## amorphous TeO1.085N0.61
ML-hybrid DFT (HSE06) results
remark: a learned potential made the glass
estimated electronic gap counting tail states: 2.50 eV

## zinc sulfide (001) covered by lutetium diboride
ML-DFT (r2SCAN) results
interfacial energy per unit area (γ_int): 0.00 J m-2

## aluminum nitride (000-1) covered by MgCu2
ML-DFT (r2SCAN) results
interfacial energy per unit area (γ_int): 1.73 J m-2

## Lu2Be4Ge6Pd3Pt3 (space group P4)
ML-DFT (r2SCAN) results
orientation-averaged linear expansion coefficient α(300 K): 10.9 ×10⁻⁶ K⁻¹

## MgCdSn2As4 (space group I-4), Cd and Mg on each other's sites, charge: 0
ML-r²SCAN+rVV10 results
energy cost of swapping two nearby atoms: -0.05 eV

## Zn2Cd3O5 (space group I-4m2), Cd on O's site
ML-hybrid DFT (HSE06) results
remark: further charges may be stable
trap level Et − Ev (0/+1): 1.36 eV

## Rb2Al2As2O7 (space group P-3m1)
ML-DFT (r2SCAN) results
directionally averaged lattice thermal conductivity κl at 300 K for a monoisotopic composition (Peierls–Boltzmann equation, r2SCAN): 2.73 W/mK

## Mn3FeB2 (space group Fmm2), (100) surface
ML-DFT (r2SCAN) results
surface energy: 2.64 J m-2